These calculated values have been blurred a little, so none is exact

| compound | symmetry | case | functional | result |
|---|---|---|---|---|
| α-quartz SiO2 | - | nearest-neighbour pair of Al at a site normally held by Si and the As_Si substitutional defect | approximate HSE06 | binding energy with pair and constituents neutral 4.15 eV |
| monoclinic HfO2 | - | In_Hf-Sr_Hf pair | approximate HSE06 | binding energy for In_Hf(-1) + Sr_Hf(-2) → In_Hf–Sr_Hf(-3) 0 eV |
| 4H-SiC | P63mc | single F atom replacing C directly beside one As atom in place of a host Si atom | approximate HSE06 | binding energy (positive if they attract) (between neutral defects) 2.37 eV |
| wurtzite GaN | - | first-neighbour pair formed by the Zn_Ga substitutional defect and the N monovacancy | approximate HSE06 | pair binding energy at total charge 0 1.37 eV |
| Al2O3 | R-3c | Zr interstitial, q = +2, corundum | approximate HSE06 | diffusion barrier (along [0 0 1]) 2.58 eV |